Values estimated by a neural network (not simulated directly):

CsTl6In2H3Br12 (C2/m) was studied in ML-HSE, where its estimated band gap with spin-orbit coupling equals 2.6 eV.
Within ML-r²SCAN, Ca8Cu3Ga4C5 (C2/c) is found to have a width of hyperbolic range of 0.19 eV.
WRh3Zn2 (P4/mmm) was studied in ML-r²SCAN, where its lowest plasmon equals 15 eV.
Within ML-r²SCAN, YCoZn3 (Cmcm) is found to have a reflectance (dip in reflectance) of 52 %.
ordered GaNiGe0.25Si0.75 (Pmn21) was studied in ML-r²SCAN, where its lead of parallel spins over the best other order equals 0 meV per magnetic atom.
Sc2Zn9Ag5Ir4 (P42/mnm) was studied in ML-r²SCAN, where its states at Fermi level equals 0.34 per eV per atom.
Within ML-r2SCAN + spin-orbit coupling, LaMoBO6 (P21/c) is found to have a conduction spin splitting coefficient α of 0.000 eV Å.
Y4PtIr2Sb (R-3m) was studied in ML-r²SCAN, where its bulk over shear modulus equals 3.2.